## Ge2BAs (I-42d), neutral B-site vacancy, B-rich conditions
ML-r²SCAN results
defect formation energy: 1.80 eV

## TaN(100) contact to single-layer WSi2N4
ML-r2SCAN+rVV10 results
unrelaxed work of separation: 0.76 J/m²

## In (R-3m), isolated Sn solute atom
ML-r2SCAN+rVV10 results
heat of solution from its element: 0.42 eV

## TiNi2Ga/3C-SiC(110) metal-semiconductor junction
ML-r2SCAN with HSE06 band edges results
remark: this method failed a lab check
electron barrier: 0.58 eV

## TaOsTe4 (Pmn21)
ML-r²SCAN results
remark: without LO-TO splitting
top optical phonon: 226 cm⁻¹

## GaSb0.625As0.375/AlSb0.875As0.125 heterojunction grown on InAs(001)
ML-HSE06 + spin-orbit coupling results
remark: this method failed a lab check
hole barrier from the first layer into the second: 0.43 eV

## In3Fe3Co4Pt2C3 (Pmm2)
ML-r²SCAN results
shear modulus: 66 GPa

## DyHf3Ni3Ir5Ru (P4/mmm)
ML-r²SCAN results
plasma frequency: 3.59 eV

## a-ZrO2 with a largely disordered Pb3Ru overlayer
ML-r²SCAN results
remark: a learned potential made the glass
unrelaxed work of separation: 0.32 J/m²

## Ra2InO3F (P4/nmm)
ML-r²SCAN results
bulk modulus: 83 GPa

## a-Hf–Sc–O–N (27.5 at.% Hf, 12.9 at.% Sc, 29.8 at.% O and 29.8 at.% N)
ML-r²SCAN results
remark: a learned potential made the glass
static dielectric constant: 24.6

## Zr4RuRh2 (R-3m)
ML-r²SCAN results
plasma frequency: 4.02 eV

## Cs2Au2CdBi2 (Ibam), Au/Cs site exchange, charge: 0
ML-r²SCAN results
energy to exchange two nearby atoms: 1.99 eV

## CoTaMoO6 (P42nm)
ML-r2SCAN+U and HSE06 results
electronic permittivity: 5.95

## Na2WBr6 (C2/m)
ML-r2SCAN+U+rVV10 results
hole mass: 3.01 m_e

## a-Sm0.6Sc0.4O1.5/4H-SiC stack
ML-r2SCAN with hybrid band edges results
remark: a learned potential made the glass; this method failed a lab check; 4f levels left out
electron barrier: 0.06 eV